Machine-learned estimates follow: all values approximate what the named method would give, and none is a calculation or measurement. Some random noise has been added.

Based on ML-predicted HSE06, the binding energy (drop in energy from two distant neutral defects to one neutral pair) for the 1NN complex of Zr occupying one Mo site with Bi at a site normally held by Mo in monolayer MoS2 is estimated at 0.91 eV.
We report the ML-predicted HSE06 pair stabilization energy (energy saved by combining two neutral defects into a neutral complex) for a complex of a vacancy left by a missing O atom and a single Hf atom replacing Ge at nearest-neighbour separation in GeO2 (P3121) as about -0.11 eV.
According to ML-predicted HSE06, the binding energy (separated minus paired, all defects neutral) for the S-on-Te substitution next to F on the Te sublattice in zinc-blende CdTe equals 0.17 eV.
ML-predicted HSE06 puts the binding energy (energy released when two neutral defects form a neutral pair) for a single Pd interstitial and Se substituting for O in adjacent positions in the bixbyite Y2O3 lattice at 1.23 eV.
ML-predicted HSE06 puts the pair stabilization energy (energy saved by combining two neutral defects into a neutral complex) for an interstitial Ag atom and an interstitial H atom side by side in TiO2 (P42/mnm) at 0.3 eV.
The table lists the ML-predicted HSE06 binding energy (cost of moving the two defects far apart, all species neutral) for the nearest-neighbour pair of interstitial Mo and Cd on the Ga sublattice in InGaAs2 (P-4m2) as about 1.48 eV.
The ML-predicted HSE06 functional places the pair dissociation energy (energy needed to split the neutral pair into isolated neutral defects) for monolayer MoSe2 with P at a site normally held by Se sitting right next to a single Cr atom replacing Mo at 0.7 eV.
The neutral-pair binding energy (positive when the pair is more stable than its separate neutral parts) obtained with ML-predicted HSE06 for Pd on the Mg sublattice in the first coordination shell of the Mg vacancy in MgO is 3.2 eV.
Entry for a complex of vanadium on the Ca sublattice and one Zr atom in an interstitial position at nearest-neighbour separation in fluorite CaF2 (remark: all defects neutral): ML-predicted HSE06 binding energy = 2.5 eV.
The value we adopt for the ML-predicted HSE06 binding energy (separated minus paired, all defects neutral) of the nearest-neighbour pair of the P_Te substitutional defect and a single Zr interstitial in zinc-blende CdTe is 2.20 eV.
Our ML-predicted HSE06 estimate of the neutral-pair binding energy (positive when the pair is more stable than its separate neutral parts) for Sb on the O sublattice paired with an extra O atom between lattice sites at nearest-neighbour distance in In2O3 (Ia-3) is 2.28 eV.
Using ML-predicted HSE06, we find that the neutral-state binding energy for one Sn atom in place of a host Y atom in the first coordination shell of the Hf interstitial in bixbyite Y2O3 is about 2.5 eV.
For Cl occupying one Se site and an interstitial Ru atom in adjacent positions in the ZnSe lattice, ML-predicted HSE06 gives the binding energy (energy released when two neutral defects form a neutral pair) as about 0.9 eV.
